All values below are estimates from a machine-learned model of what the named method would give, not calculations or measurements. Some random noise has been added.

Note on the ruthenium-strontium pair (Ru_i–Sr_Si) in zinc-blende SiGe (ordered mixed crystal): binding energy (positive if they attract) (between neutral defects) with ML-predicted hybrid DFT (HSE06) is 2.30 eV.
In ML-predicted hybrid DFT (HSE06), the binding energy (positive if they attract) (between neutral defects) associated with the Au_i–Zr_i complex in diamond-cubic Ge is 1.7 eV.
Applied to the Ni interstitial neighboring the Nb interstitial in diamond cubic silicon (Fd$\bar{3}$m), ML-predicted hybrid DFT (HSE06) gives the binding energy (positive if they attract) (between neutral defects) as about 1.3 eV.
The ML-predicted hybrid DFT (HSE06) number for the Eb for neutral pair from neutral constituents (energy released on pairing) of interstitial F next to interstitial Fe in zinc-blende SiGe (F-43m, an ordered alloy) is 0.80 eV.
In the case of a vacant site bordered by four Ge in substitutional positions in diamond cubic elemental silicon with the Zn interstitial attached, the interstitial trapping energy (energy before capture minus energy after, neutral charge states throughout) from ML-predicted hybrid DFT (HSE06) is about 4.8 eV.
With exchange and correlation described by ML-predicted hybrid DFT (HSE06), the neutral-interstitial binding energy for the dopant-decorated vacancy BV in diamond-cubic Ge (Fd-3m) with the C interstitial attached is about 4.79 eV.
Density functional theory with ML-predicted hybrid DFT (HSE06) puts the association energy (neutral defects, > 0 is attractive) for an Au–F defect pair (Au_Ge–F_Ge) in α-germanium at 1.7 eV.
If ML-predicted hybrid DFT (HSE06) is used for Li on Ge's site next to Ni on Si's site in zinc-blende SiGe (F-43m, an ordered alloy), the resulting binding energy Eb (neutral defects, energy cost of separating the pair) is 1.35 eV.
Next is one Mo atom in an interstitial position held at a vacancy with one Te on neighbouring lattice sites in diamond cubic Si, where ML-predicted hybrid DFT (HSE06) puts the incremental binding energy (separate cluster and interstitial minus the combined complex, all neutral) at 2.97 eV.
The ML-predicted hybrid DFT (HSE06) result for the interstitial-to-cluster binding energy of a single Zn interstitial trapped by the N4V cluster in germanium (remark: all defects neutral) is about 1.9 eV.
The capture energy (drop in energy on adding one neutral interstitial to the neutral cluster) that ML-predicted hybrid DFT (HSE06) assigns to the Au interstitial held at a single N2V defect in α-germanium is 4.0 eV.
